Within ML-r2SCAN, Ca4LaGdRu2O12 (space group P2/m) is found to have a static dielectric constant of 32.1.
Within ML-r2SCAN, ScFe3S2O4 (space group P1) is found to have a static dielectric constant of 17.0.
Sr3Ni10W2O22 (space group P-1, #2) was studied in ML-r²SCAN+U and HSE06, where its static dielectric constant equals 13.7.
FeSeF7 (space group P21) was studied in ML-r²SCAN+U and HSE06, where its static dielectric constant equals 7.9.
Within ML-PBE0, Ba2Hf7O16 (space group R-3, #148) is found to have a static dielectric constant of 18.7.
Within ML-r²SCAN and r²SCAN+rVV10, KYSiSe4 (space group P21, #4) is found to have a static dielectric constant of 9.6.
Within ML-r²SCAN and r²SCAN+rVV10, CsSmS2 (space group P63/mmc, #194) is found to have a static dielectric constant of 11.8.
Cs3MgCuTe3S2 (space group P21/c, #14) was studied in ML-r2SCAN, where its static dielectric constant equals 9.0.